{"compound": "SbSiSe3", "space_group": "R-3, #148", "method": "ML-HSE06 hybrid DFT", "estimated bandgap energy [eV]": 1.03}
{"compound": "rubidium bismuth oxide RbBiO2", "space_group": "Fdd2, #43", "method": "ML-G0W0 with spin-orbit coupling", "estimated bandgap energy [eV]": 3.74}
{"compound": "lithium tin selenide Li2Sn2Se3", "space_group": "P21/c, #14", "method": "ML-HSE06 hybrid DFT", "estimated bandgap energy [eV]": 1.32}
{"compound": "Ba2Sb2O2Te3", "space_group": "C2/m, #12", "method": "ML-HSE06 hybrid DFT", "estimated bandgap energy [eV]": 0.93}
{"compound": "SbPoCl", "space_group": "P63mc, #186", "method": "ML-HSE06 hybrid DFT", "estimated bandgap energy [eV]": 0.80}
{"compound": "Cs3NaV3S8", "space_group": "P1", "method": "ML-HSE06 hybrid DFT", "estimated bandgap energy [eV]": 1.90}
{"compound": "Ge12Se20SO3", "space_group": "I41/amd, #141", "method": "ML-HSE06 hybrid DFT", "estimated bandgap energy [eV]": 1.75}
{"compound": "Ca2SBr2", "space_group": "R-3m, #166", "method": "ML-GW (G₀W₀@r2SCAN)", "estimated bandgap energy [eV]": 5.86}
{"compound": "thorium selenide ThSe3", "space_group": "P21/m, #11", "method": "ML-HSE06 hybrid DFT", "estimated bandgap energy [eV]": 1.98}
{"compound": "yttrium niobium oxide Y3NbO7", "space_group": "Cmcm, #63", "method": "ML-GW (G₀W₀@r2SCAN)", "estimated bandgap energy [eV]": 4.82}
{"compound": "BeAl2SiO6", "space_group": "P-1, #2", "method": "ML-HSE06 hybrid DFT", "estimated bandgap energy [eV]": 7.55}
{"compound": "KBa(CO3)F", "space_group": "P-6m2", "method": "ML-HSE06 hybrid DFT", "estimated bandgap energy [eV]": 5.67}
{"compound": "ZnGa2GeP4", "space_group": "I-4, #82", "method": "ML-DD-r2SCANH with spin-orbit coupling", "estimated bandgap energy [eV]": 1.93}
{"compound": "NaGdMg2Zn4Te8", "space_group": "P-3m1", "method": "ML-HSE06 hybrid DFT", "estimated bandgap energy [eV]": 1.74}
{"compound": "SrSb2Te4", "space_group": "I-42d, #122", "method": "ML-HSEsol", "estimated bandgap energy [eV]": 1.00}
{"compound": "intermetallic ScNbGa", "space_group": "P4/nmm, #129", "method": "ML-HSE06 hybrid DFT", "estimated bandgap energy [eV]": 0.00}
{"compound": "Te2O3", "space_group": "R3c, #161", "method": "ML-HSE06 hybrid DFT", "estimated bandgap energy [eV]": 2.47}
{"compound": "intermetallic CoRh3Ti12", "space_group": "P4/mmm, #123", "method": "ML-HSE06 hybrid DFT", "estimated bandgap energy [eV]": 0.00}
{"compound": "potassium beryllium fluoride KBeF3", "space_group": "P1, #1", "method": "ML-HSE06 hybrid DFT", "estimated bandgap energy [eV]": 9.69}
{"compound": "SrAg2SiS4", "space_group": "I222, #23", "method": "ML-DD-r2SCANH with spin-orbit coupling", "estimated bandgap energy [eV]": 2.06}
{"compound": "Sr2NpGa2S4O4", "space_group": "P21", "method": "ML-evGW0", "estimated bandgap energy [eV]": 3.01}
{"compound": "scandium tantalum titanium carbide Sc6Ta4Ti3C10", "space_group": "Fm-3m, #225", "method": "ML-HSE06 hybrid DFT", "estimated bandgap energy [eV]": 0.00}
{"compound": "barium platinum zirconium oxide Ba2PtZrO6", "space_group": "Fm-3m, #225", "method": "ML-GW (G₀W₀@r2SCAN)", "estimated bandgap energy [eV]": 3.52}
{"compound": "Na4SnGe3P4H12I8Cl4", "space_group": "P1, #1", "method": "ML-HSE06 hybrid DFT", "estimated bandgap energy [eV]": 2.33}
{"compound": "thallium cerium tin telluride Tl2CeSnTe4", "space_group": "P2/m, #10", "method": "ML-HSE06 with spin-orbit coupling", "estimated bandgap energy [eV]": 0.00}
{"compound": "CaTeF", "space_group": "C2/m", "method": "ML-HSE06 hybrid DFT", "estimated bandgap energy [eV]": 1.33}
{"compound": "potassium zinc fluoride K4ZnF6", "space_group": "R-3c, #167", "method": "ML-HSE06 hybrid DFT", "estimated bandgap energy [eV]": 7.30}
{"compound": "In(HF)(H2AcO4)", "space_group": "P21/c, #14", "method": "ML-HSE06 hybrid DFT", "estimated bandgap energy [eV]": 4.93}
{"compound": "SnGeI4", "space_group": "Aem2, #39", "method": "ML-HSE06 hybrid DFT", "estimated bandgap energy [eV]": 2.05}
{"compound": "Ba12Se7Sb", "space_group": "I4/mmm, #139", "method": "ML-HSE06 hybrid DFT", "estimated bandgap energy [eV]": 0.00}
{"compound": "lanthanum scandium antimonide LaScSb2", "space_group": "Pmmn, #59", "method": "ML-HSE06 hybrid DFT", "estimated bandgap energy [eV]": 0.00}
{"compound": "LiAl2O4H", "space_group": "P-3m1, #164", "method": "ML-HSE06 hybrid DFT", "estimated bandgap energy [eV]": 7.62}